NaAgCdBr$_{4}$ [Imma, orthorhombic], Ag hopping between interstitial positions, ion charge: 1, path: the easiest by ML-r2SCAN+rVV10 on a learned potential's paths -> diffusion barrier 0.05 eV
Mg$_{4}$Te$_{3}$Se [P$\bar{4}$3m, cubic], Mg hopping between interstitial positions, ion charge: 2, path: the easiest by ML-HSE06 on a learned potential's paths -> diffusion barrier 0.79 eV
MgSb4Te7 [P-3m1], Te migration by the vacancy mechanism, charge: -2, path: the easiest by ML-HSE06 on a learned potential's paths -> diffusion barrier 1.13 eV
LaZnGe [P63/mmc], La migration by the vacancy mechanism, path: the easiest by ML-r2SCAN on a learned potential's paths -> diffusion barrier 2.34 eV
Sr$_{3}$In$_{2}$O$_{6}$ [I4/mmm, tetragonal], O hopping between interstitial positions, ion charge: -2, path: the easiest by ML-HSE06 on a learned potential's paths -> diffusion barrier 0.88 eV
CrCo$_{2}$Pd$_{6}$ [Fmmm, orthorhombic], Pd hopping between interstitial positions, path: the easiest by ML-r2SCAN on a learned potential's paths -> diffusion barrier 0.28 eV
Mn$_{4}$Zn$_{3}$Cu$_{8}$Pd$_{5}$Pt$_{10}$ [P4/mmm, tetragonal], Zn vacancy (V$_\text{Zn}$) diffusion, path: the easiest by ML-r2SCAN on a learned potential's paths -> diffusion barrier 1.35 eV
ScAl [Cmcm], Al migration by the interstitial mechanism, path: the easiest by ML-r2SCAN on a learned potential's paths -> diffusion barrier 0.70 eV